Estimated by a model fitted to DFT

ML-estimated r²SCAN+rVV10 gives Pm-3m LaZn(110) on Fm-3m AgBr(100) (remark: this method failed a lab check: work of separation) a work of separation of 1.7 J/m².
ML-estimated r²SCAN+rVV10 gives a film of β-Ta2N (10-10) on L12 Ni3Si (110) a work of separation of 4.36 J/m².
ML-estimated r²SCAN+rVV10 gives a film of face-centered cubic Ag (110) on cubic Ge (100) (remark: this method failed a lab check: work of separation) a work of separation of 1.78 J/m².
ML-estimated r²SCAN+rVV10 predicts that a film of rutile IrO2 (101) on orthorhombic BaPdS2 (010) (remark: this method failed a lab check: work of separation) has a work of separation of 1.02 J/m².
ML-estimated r²SCAN+rVV10 predicts that a film of cubic Ca3SnO (100) on trigonal CdAs2O6 (10-10) has a work of separation of 2.01 J/m².
ML-estimated r²SCAN+rVV10 predicts that a film of hexagonal Ti2AlC (0001) on cubic ZrRh3 (111) has a work of separation of 4.92 J/m².
ML-estimated r²SCAN+rVV10 predicts that a film of MAX-phase Ti2GaN (10-10) on tetragonal GeO2 (100) (remark: this method failed a lab check: work of separation) has a work of separation of 2.12 J/m².
ML-estimated r²SCAN+rVV10 predicts that P63/mmc Pt2B(10-10) on C2/m CuAl(001) has a work of separation of 3.22 J/m².
ML-estimated r²SCAN+rVV10 gives a film of cubic CoAl (110) on tetragonal Ti5Si4 (001) a work of separation of 3.33 J/m².
ML-estimated r²SCAN+rVV10 gives a film of C40 TaGe2 (10-11) on cubic LaH2 (111) a work of separation of 2.21 J/m².
ML-estimated r²SCAN+rVV10 predicts that the RuAl (110)/Zr-ended SrZrO3 (010) (orthorhombic perovskite type) interface (remark: this method failed a lab check: a work of adhesion's change between two substrates) has a work of separation of 1.56 J/m².
ML-estimated r²SCAN+rVV10 gives a film of monoclinic NbSb2 (10-1) on tetragonal TaO2 (100) a work of separation of 0.49 J/m².
ML-estimated r²SCAN+rVV10 gives the RuAl (110)/ZnO (11−20) (wurtzite type) interface (remark: this method failed a lab check: a work of adhesion's change between two substrates) a work of separation of 1.79 J/m².
ML-estimated r²SCAN+rVV10 gives a film of trigonal TiTe2 (0001) on rhombohedral Sb2Te2Se (0001) (remark: this method failed a lab check: work of separation) a work of separation of 0.25 J/m².
ML-estimated r²SCAN+rVV10 gives a film of orthorhombic HfTe5 (021) on bcc Mo (110) a work of separation of 2.36 J/m².
ML-estimated r²SCAN+rVV10 predicts that Pm-3m TiTc(111) on Fm-3m PtSn2(111) has a work of separation of 4.07 J/m².